At the ML-r2SCAN level, Ta2Si7Ni16Au8 (space group P4/mmm, no. 123) shows an interband contribution to ε2 at 1 eV of 37.3.

According to ML-r2SCAN, Ti4V2C5 (space group C2/m, no. 12) has an interband contribution to ε2 at 1 eV of 29.5.

At the ML-r2SCAN level, La2RhAuIn4 (space group Amm2, no. 38) shows an interband contribution to ε2 at 1 eV of 28.7.

At the ML-r2SCAN level, Cu2RhZn (space group R3m, no. 160) shows an interband contribution to ε2 at 1 eV of 28.6.

At the ML-r2SCAN+rVV10 level, Cu2SbGeTe4 (space group I-42m, no. 121) shows an interband contribution to ε2 at 1 eV of 9.8.

At the ML-r2SCAN level, Ca2Pt3Ga4Fe (space group P-4m2, no. 115) shows an interband contribution to ε2 at 1 eV of 44.4.

At the ML-r2SCAN level, Rh5Ga2Si (space group Pbam, no. 55) shows an interband contribution to ε2 at 1 eV of 43.7.

At the ML-r2SCAN level, Mn12Nb3Sn3Au22 (space group Fm-3m) shows an interband contribution to ε2 at 1 eV of 43.8.

At the ML-r2SCAN level, Cu4LiS4 (space group I-42m, no. 121) shows an interband contribution to ε2 at 1 eV of 5.57.

At the ML-r2SCAN level, Y3VZn5Rh5Au (space group Cmcm) shows an interband contribution to ε2 at 1 eV of 43.9.

At the ML-r2SCAN level, Hf3Pd2Si3 (space group Cmcm, no. 63) shows an interband contribution to ε2 at 1 eV of 25.6.

At the ML-r2SCAN level, YHfGe (space group I4/mmm, no. 139) shows an interband contribution to ε2 at 1 eV of 20.1.

At the ML-r2SCAN level, Ir2Cd (space group I4/mmm) shows an interband contribution to ε2 at 1 eV of 39.1.

At the ML-r2SCAN level, Hf3TaFe2 (space group P4/mmm) shows an interband contribution to ε2 at 1 eV of 39.4.

At the ML-r2SCAN level, PtSnIn4 (space group P4/mmm) shows an interband contribution to ε2 at 1 eV of 36.0.

According to ML-r2SCAN, ZrFe2Ge2 (space group I4/mmm, no. 139) has an interband contribution to ε2 at 1 eV of 34.4.